According to ML-r²SCAN, Y₃Co/amorphous ZrO₂ (remark: a learned potential made the glass) has an unrelaxed work of separation of 4.3 J m⁻².

According to ML-r²SCAN, CoPt/amorphous HfO₂ (remark: a learned potential made the glass) has an unrelaxed work of separation of 1.8 J m⁻².

At the ML-r²SCAN level, Pd₃La/amorphous SiO₂ (remark: a learned potential made the glass) shows an unrelaxed work of separation of 1.3 J m⁻².

According to ML-r²SCAN, Ru₃Zr/amorphous SiO₂ (remark: a learned potential made the glass) has an unrelaxed work of separation of 1.7 J m⁻².

According to ML-r²SCAN, crystalline HfNb/amorphous Al₂O₃ (remark: a learned potential made the glass) has an unrelaxed work of separation of 3.8 J m⁻².

At the ML-r²SCAN level, CrSb/amorphous Al₂O₃ (remark: a learned potential made the glass) shows an unrelaxed work of separation of 0.3 J m⁻².

According to ML-r²SCAN, PtZn on amorphous ZrO2 (remark: a learned potential made the glass) has an unrelaxed work of separation of 1.4 J m⁻².

According to ML-r²SCAN, largely disordered PtY on amorphous ZrO2 with 2 O/nm² between them (remark: a learned potential made the glass) has an unrelaxed work of separation of 4.2 J m⁻².